* GaSi₆C₈N [Amm2, orthorhombic]: ML-GW (G0W0@HSE06) predicted band gap 2.79 eV
* LaZrN2 [R-3m], (10-14) surface: ML-r²SCAN workfunction 1.63 eV
* MoP contact to Ge(110): ML-r2SCAN with HSE06 band edges (remark: this method failed a lab check) E_c − E_F at the interface 0.52 eV
* C₈H₂₁O₄PS [P-1, triclinic], single C ↔ P site swap, charge: 0: ML-r²SCAN energy cost of swapping two nearby atoms 4.57 eV